{"formula": "BaZr0.75Ti0.25O3/Sr0.5Pb0.5SnO3 on PrScO3(001)", "xc": "an ML model of a dielectric-dependent hybrid with spin–orbit coupling", "remark": "this method failed a lab check", "electron barrier from the first layer into the second [eV]": -0.4}